Machine-learning estimates, not calculations

N_Te + V_Te complex in charge state -1 in CdTe in F-43m (zinc-blende) was studied in estimated r2SCAN, where its migration barrier equals 1.86 eV.

Within estimated r2SCAN, the Ga interstitial in the +1 charge state in ZnTe in F-43m (zinc-blende) is found to have a kinetic barrier to long-range diffusion of 1.02 eV.

Substitutional Te on the O sublattice diffusing with a O vacancy carrying total charge 0 in rock-salt MgO was studied in ML-HSE06, where its migration enthalpy equals 4.96 eV.

Within estimated HSE06, W interstitial [+1] in quartz-type GeO2 is found to have an activation energy for migration of 1.37 eV.

P(O) diffusing via V(O) in the +1 charge state in TiO2 in P42/mnm (rutile) was studied in estimated r2SCAN, where its migration barrier equals 1.72 eV.

Be(Zr) diffusing via V(Zr) in charge state -6 in ZrO2 in P42/nmc (tetragonal) was studied in surrogate r2SCAN, where its migration barrier equals 2.25 eV.

Within ML-estimated r2SCAN, substitutional C on the O sublattice diffusing with a O vacancy [-2] in HfO2 (monoclinic) is found to have a diffusion barrier of 3.25 eV.

Ar_i carrying total charge 0 in InGaZnO4 (ordered crystalline) was studied in ML-estimated r2SCAN, where its migration barrier equals 1.03 eV.

Within ML-r2SCAN, Ni-site La with an adjacent Ni vacancy in NiSi2 (fluorite-type) is found to have a kinetic barrier to long-range diffusion of 3.58 eV.

Within surrogate r2SCAN, Hf_N + V_N complex in TaN (WC-type) is found to have an activation energy for migration of 4.96 eV.

Interstitial C with charge +4 in wurtzite BeO was studied in surrogate r2SCAN, where its migration barrier equals 2.74 eV.

Se interstitial in charge state -2 in Hf0.5Zr0.5O2 in hafnia's polar orthorhombic form, with Hf and Zr in alternate (001) planes was studied in ML-estimated HSE06, where its migration enthalpy equals 1.14 eV.

Ba substituting Au and migrating via a Au vacancy in Au (fcc) was studied in ML-predicted r2SCAN, where its migration barrier equals 1.72 eV.

Within ML-predicted r2SCAN, Si migration by the interstitial mechanism in ZnS in F-43m (zinc-blende, charge +4) is found to have a long-range migration barrier of 2.02 eV.

The +3 state of diffusing In interstitials in SnO in P4/nmm (tetragonal) was studied in ML-predicted r2SCAN, where its hopping barrier for long-range diffusion equals 0.77 eV.

Within ML-estimated r2SCAN, Ti in interstitial configuration, q = +3 in SiC (4H) is found to have a migration barrier of 2.4 eV.